Machine-learning estimates, not calculations

According to surrogate r2SCAN+rVV10, a film of cubic BaS(100) on GaSe(0001) (P6₃/mmc) has a W_sep of 0.31 J/m^2.

At the surrogate r2SCAN+rVV10 level, a film of cubic Yb(111) on bcc Mo(110) shows a W_sep of 2.81 J/m^2.

According to surrogate r2SCAN+rVV10, P63/mmc Ta3AlC2(0001) on P6/mmm TaB2(0001) has a W_sep of 6.61 J/m^2.

According to surrogate r2SCAN+rVV10, a film of orthorhombic YSi(010) on cubic Nb₃Ge(100) has a W_sep of 2.54 J/m^2.

According to surrogate r2SCAN+rVV10, a film of orthorhombic Ta₃N₅(001) on layered LiNbO₂(0001) has a W_sep of 1.9 J/m^2.

At the surrogate r2SCAN+rVV10 level, Ibam Ti6Ge5(010) on P63/mmc Ti3SiC2(0001) shows a W_sep of 3.97 J/m^2.

According to surrogate r2SCAN+rVV10, Ir(111) bonded to MoSi₂(001) (remark: this method has passed no lab check, and failed one on pairs that react) has a W_sep of 4.83 J/m^2.

According to surrogate r2SCAN+rVV10, a film of orthorhombic CoGe₂(201) on hexagonal Sr(0001) has a W_sep of 1.94 J/m^2.